These notes report only estimates from a machine-learned model of what the named methods would give, not calculations or measurements. Some random noise has been added.

For the pairwise binding energy for the Cu_i defect in the first coordination shell of the Se_Si substitutional defect in Si (Fd-3m) (remark: all defects neutral), the surrogate HSE06 value is about 0.38 eV.
For a cluster of three In and one Be substituted next to a vacancy in Si (remark: all defects neutral), the total vacancy-dopant binding energy at the surrogate HSE06 level of theory is about 6.5 eV.
Checked the surrogate r2SCAN interface segregation energy (lowest-energy interface site minus semiconductor bulk site) for an interface between RhSi and Ge(110) containing Al on a host lattice site (remark: an idealized interface) and got -1.4 eV.
Density functional theory with surrogate r2SCAN puts the relaxed work of separation (impurity left on the energetically preferred surface) for Pd(111)/RuO2(100) (rutile structure) with F at a coverage of 1.00 ML between film and substrate (remark: not checked against measurements) at 1.2 J/m².
For the best-site segregation energy for interstitial Sc at the interface that Si(001) forms with amorphous Al2Hf2O7 (remark: an idealized interface; a learned potential made the glass), the surrogate r2SCAN value is about -3.64 eV.
System: In(101) deposited over B at an areal density of 8.0 nm^-2 on Ta2O5(111) (B-type pentoxide structure) (remark: not checked against measurements); functional: surrogate r2SCAN; work of separation (relaxed separated slabs minus the joined interface, per unit area, with the impurity on its preferred side): 0.72 J/m².
The surrogate r2SCAN interfacial work of separation for a film of Ag(111) on B-type pentoxide-type Nb2O5(111) with N at an areal density of 3.0 nm^-2 at the interface (remark: not checked against measurements) is 0.7 J/m2.
Applied to the Ca5Si3 (relaxed from COD 1525743)/Ge(111) heterointerface hosting Zn on the Ge sublattice (remark: an idealized interface), surrogate r2SCAN gives the segregation energy (dopant energy at the best interface site minus that inside the semiconductor) as -0.4 eV.
Modelling Sn substituting for Si at the SiGe(110) face beneath a layer of ZrSi2 (remark: an idealized interface) with surrogate r2SCAN, one finds that the segregation energy (negative when the best interface site is more stable than a site inside the semiconductor) is -0.30 eV.
Turning to Ti at an interstitial site where Ca (fcc) meets Si(001) (remark: an idealized interface), the surrogate r2SCAN bulk-to-interface segregation energy amounts to -0.9 eV.
